Predictions of a model fitted to DFT for real and hypothetical materials (not first-principles results).

At the ML-r2SCAN level, TlAl3(BiO3)4 (R32, rhombohedral) shows an in-plane electron effective mass m*ab of 1.60 m₀.